Estimated by a model fitted to DFT

{"compound": "hexagonal Hf(10-10) grown on monoclinic Ta2Se3(10-1)", "method": "ML-predicted r²SCAN+rVV10", "ideal work of separation [J m-2]": 2.04}
{"compound": "orthorhombic V2B3(010) grown on cubic BaZrO3(100)", "method": "ML-predicted r²SCAN+rVV10", "remark": "this method failed a lab check: work of separation", "ideal work of separation [J m-2]": 3.9}
{"compound": "P6222 NbGe2(0001) on P4/mbm Hf3Si2(100)", "method": "ML-predicted r²SCAN+rVV10", "ideal work of separation [J m-2]": 3.27}
{"compound": "cubic PdCu3(110) grown on orthorhombic CaCl2(010)", "method": "ML-predicted r²SCAN+rVV10", "remark": "this method failed a lab check: work of separation", "ideal work of separation [J m-2]": 0.67}
{"compound": "fcc Cu(111) grown on CsCl-type TbZn(110)", "method": "ML-predicted r²SCAN+rVV10", "ideal work of separation [J m-2]": 2.77}
{"compound": "tetragonal WSi2(001) grown on β-WP2(010)", "method": "ML-predicted r²SCAN+rVV10", "ideal work of separation [J m-2]": 2.67}
{"compound": "face-centered cubic Ag(100) grown on cubic VH2(111)", "method": "ML-predicted r²SCAN+rVV10", "ideal work of separation [J m-2]": 1.64}
{"compound": "hexagonal ZnO(11-20) grown on tetragonal AlGaAs2(100) [zincblende (110)]", "method": "ML-predicted r²SCAN+rVV10", "ideal work of separation [J m-2]": 1.31}
{"compound": "hexagonal WN(0001) grown on CsCl-type TbZn(110)", "method": "ML-predicted r²SCAN+rVV10", "ideal work of separation [J m-2]": 4.36}
{"compound": "Fm-3m NaCl(110) on Fd-3m Si(110)", "method": "ML-predicted r²SCAN+rVV10", "ideal work of separation [J m-2]": 0.63}
{"compound": "monoclinic MgWO4(110) grown on tetragonal TeO2(100)", "method": "ML-predicted r²SCAN+rVV10", "ideal work of separation [J m-2]": 0.98}
{"compound": "NiAl(110) on ZnO(10−10) (wurtzite structure)", "method": "ML-predicted r²SCAN+rVV10", "remark": "this method failed a lab check: a work of adhesion's change between two substrates", "ideal work of separation [J m-2]": 1.68}